Task: estimate the ML-r2SCAN result for RbLi2VS4 (Ama2).
Answer: phonon contribution to the Helmholtz free energy (T = 298 K) -5 meV per atom

Task: estimate the ML-r2SCAN result for Mn3Ni (C2/m).
Answer: phonon contribution to the Helmholtz free energy (T = 298 K) -10 meV per atom

Q: What does ML-r2SCAN give for Sr3LiTe3Mo3PtO24 (P21)?
A: The phonon contribution to the Helmholtz free energy (T = 298 K) is 41 meV per atom.

Q: What does ML-r2SCAN give for Ca3La3P17Pd6 (Pc)?
A: The phonon contribution to the Helmholtz free energy (T = 298 K) is 0 meV per atom.

Task: estimate the ML-r2SCAN result for CuMnVAl4 (Imma).
Answer: phonon contribution to the Helmholtz free energy (T = 298 K) 11 meV per atom

Task: estimate the ML-r2SCAN result for K2Zn3Hg3Mo3Se21S3 (P2).
Answer: phonon contribution to the Helmholtz free energy (T = 298 K) -42 meV per atom

Task: estimate the ML-r2SCAN result for LiMgInHgSe4 (Cm).
Answer: phonon contribution to the Helmholtz free energy (T = 298 K) -38 meV per atom

Q: What does ML-r2SCAN give for BaInGeF (Pmc2_1)?
A: The phonon contribution to the Helmholtz free energy (T = 298 K) is -44 meV per atom.

Task: estimate the ML-r2SCAN result for MgSiN2 (Pna21).
Answer: phonon contribution to the Helmholtz free energy (T = 298 K) 87 meV per atom

Q: What does ML-r2SCAN give for BeTiN2 (Pna2_1)?
A: The phonon contribution to the Helmholtz free energy (T = 298 K) is 81 meV per atom.

Q: What does ML-r2SCAN+U give for Fe8Mo4AsO23 (P-1)?
A: The phonon contribution to the Helmholtz free energy (T = 298 K) is 40 meV per atom.

Q: What does ML-r2SCAN+rVV10 give for La3NiInS7 (P63)?
A: The phonon contribution to the Helmholtz free energy (T = 298 K) is -19 meV per atom.

Task: estimate the ML-r2SCAN result for TiS (P63/mmc).
Answer: phonon contribution to the Helmholtz free energy (T = 298 K) 18 meV per atom

Q: What does ML-r2SCAN give for potassium aluminium tetrafluoride (P-62m)?
A: The phonon contribution to the Helmholtz free energy (T = 298 K) is 25 meV per atom.

Q: What does ML-r2SCAN give for Na3As(BO3)2 (P2_1/c)?
A: The phonon contribution to the Helmholtz free energy (T = 298 K) is 57 meV per atom.

Q: What does ML-r2SCAN+rVV10 give for ZnSnSbAs (Cc)?
A: The phonon contribution to the Helmholtz free energy (T = 298 K) is -39 meV per atom.

Task: estimate the ML-r2SCAN result for ScFeCo2C (P4/mmm).
Answer: phonon contribution to the Helmholtz free energy (T = 298 K) 20 meV per atom

Task: estimate the ML-r2SCAN+rVV10 result for C7H15BF3N3O3S (P-1).
Answer: phonon contribution to the Helmholtz free energy (T = 298 K) 187 meV per atom

Task: estimate the ML-r2SCAN+rVV10 result for CdAl3Sb5 (P2_1).
Answer: phonon contribution to the Helmholtz free energy (T = 298 K) -33 meV per atom

Q: What does ML-r2SCAN+rVV10 give for ordered MgTe0.8S0.2 (R3m)?
A: The phonon contribution to the Helmholtz free energy (T = 298 K) is -27 meV per atom.

Q: What does ML-r2SCAN give for SrRuSi (P4/nmm)?
A: The phonon contribution to the Helmholtz free energy (T = 298 K) is -15 meV per atom.

Q: What does ML-r2SCAN give for TiCoSi (Pnma)?
A: The phonon contribution to the Helmholtz free energy (T = 298 K) is 21 meV per atom.

Q: What does ML-r2SCAN give for Sr2Ge (Fm-3m)?
A: The phonon contribution to the Helmholtz free energy (T = 298 K) is -58 meV per atom.

Task: estimate the ML-r2SCAN+rVV10 result for CsSbCl4 (P2/c).
Answer: phonon contribution to the Helmholtz free energy (T = 298 K) -57 meV per atom